Approximate values from a learned model (not simulated directly)

Task: estimate the ML-r2SCAN+rVV10 result for Au(111) on a NiSi(111) substrate.
Answer: interface distance d_int 1.75 Å

Task: estimate the ML-r2SCAN+rVV10 result for Fe(110) on a Pt-terminated PtCoO2(0001) substrate.
Answer: interface distance d_int 2.13 Å

Q: What does ML-r2SCAN+rVV10 give for Pt3Sn(111) on a VB(101) substrate?
A: The interface distance d_int is 1.72 Å.

Task: estimate the ML-r2SCAN+rVV10 result for Ta(110) on a Mg-terminated KMgF3(001) substrate.
Answer: interface distance d_int 2.43 Å

Q: What does ML-r2SCAN+rVV10 give for Fe(110) on a Mo2B(101) substrate?
A: The interface distance d_int is 1.75 Å.

Task: estimate the ML-r2SCAN+rVV10 result for Cu3Au(111) on a PdSi(111) substrate.
Answer: interface distance d_int 1.68 Å

Q: What does ML-r2SCAN+rVV10 give for Re(0001) on an Al-terminated Ti2AlC(0001) substrate?
A: The interface distance d_int is 2.15 Å.

Q: What does ML-r2SCAN+rVV10 give for Rh(001) on Ta-ended Ta2N(10−11) (ε-Fe2N structure)?
A: The interface distance d_int is 1.41 Å.

Q: What does ML-r2SCAN+rVV10 give for Bi(0001) on a VSi2(11−21) substrate?
A: The interface distance d_int is 2.30 Å.

Q: What does ML-r2SCAN+rVV10 give for Zn(0001) on TiN(110) (rock salt structure)?
A: The interface distance d_int is 2.23 Å.

Q: What does ML-r2SCAN+rVV10 give for Ca(001) on a β-gallia-type Al2O3(100) substrate?
A: The interface distance d_int is 2.44 Å.

Q: What does ML-r2SCAN+rVV10 give for Cr(110) on a MoN-terminated MoN(11−20) substrate?
A: The interface distance d_int is 1.75 Å.

Task: estimate the ML-r2SCAN+rVV10 result for Ag(111) on an YF3(010) substrate.
Answer: interface distance d_int 2.69 Å

Q: What does ML-r2SCAN+rVV10 give for Nb(110) on B2O3(01−11) (trigonal boria structure)?
A: The interface distance d_int is 1.91 Å.

Task: estimate the ML-r2SCAN+rVV10 result for Sc(0001) on an YAlO3(001) substrate.
Answer: interface distance d_int 1.42 Å

Q: What does ML-r2SCAN+rVV10 give for AgMg(110) on a Ta-terminated tungsten carbide-type TaN(10−11) substrate?
A: The interface distance d_int is 2.48 Å.

Q: What does ML-r2SCAN+rVV10 give for AgMg(110) on a Sn-terminated CaSnO3(010) substrate?
A: The interface distance d_int is 1.70 Å.

Task: estimate the ML-r2SCAN+rVV10 result for NiAl(110) on B-ended HfB2(0001) (aluminium diboride structure).
Answer: interface distance d_int 1.83 Å

Q: What does ML-r2SCAN+rVV10 give for K(110) on a CaTiO3(001) substrate?
A: The interface distance d_int is 1.87 Å.

Task: estimate the ML-r2SCAN+rVV10 result for Li(110) on a NiSi(111) substrate.
Answer: interface distance d_int 1.37 Å

Q: What does ML-r2SCAN+rVV10 give for Re(0001) on SiO2(111) (α-cristobalite structure)?
A: The interface distance d_int is 1.97 Å.

Q: What does ML-r2SCAN+rVV10 give for Cu(111) on a LaGaO3(010) substrate?
A: The interface distance d_int is 1.64 Å.

Task: estimate the ML-r2SCAN+rVV10 result for CuAu(101) on C-ended MoC(0001) (tungsten carbide structure).
Answer: interface distance d_int 1.61 Å

Task: estimate the ML-r2SCAN+rVV10 result for Ba(110) on a zinc blende-type BN(110) substrate.
Answer: interface distance d_int 2.58 Å